Machine-learning estimates, not calculations

tetragonal TaRu(111) covered by hexagonal Zr5Si3(10-10) by ML-r2SCAN+rVV10 → work of separation W_sep 4.4 J/m^2
tetragonal CuAlS2(103) covered by cubic Mo3Ge(100) by ML-r2SCAN+rVV10 (remark: this method failed a lab check: work of separation) → work of separation W_sep 2.3 J/m^2
tetragonal Mo5Ge3(110) covered by cubic TiW(100) [bcc (100)] by ML-r2SCAN+rVV10 → work of separation W_sep 4.2 J/m^2
tetragonal ZnSnAs2(110) covered by orthorhombic ScAlO3(100) by ML-r2SCAN+rVV10 → work of separation W_sep 0.6 J/m^2
orthorhombic CaTiO3(010) covered by rhombohedral NdAlO3(01-12) by ML-r2SCAN+rVV10 → work of separation W_sep 2.2 J/m^2
orthorhombic InS(010) covered by MAX-phase Ti2GaN(0001) by ML-r2SCAN+rVV10 (remark: this method failed a lab check: work of separation) → work of separation W_sep 3.7 J/m^2
hexagonal CaP(10-10) covered by cubic KMgF3(100) by ML-r2SCAN+rVV10 → work of separation W_sep 0.9 J/m^2
AgMg(110) coating on BaO(110) by ML-r2SCAN+rVV10 (remark: this method failed a lab check: a work of adhesion's change between two substrates) → work of separation W_sep 1 J/m^2